Estimates for ideal, clean interfaces

Within surrogate r2SCAN+rVV10, SiC(110) (F$\bar{4}$3m) on top of Ba$_{2}$PbO$_{4}$(001) is found to have a work of separation of 2.69 J/m^2.
Within surrogate r2SCAN+rVV10, Sr(10$\bar{1}$1) on top of Y$_{2}$C$_{3}$(100) is found to have a work of separation of 1.55 J/m^2.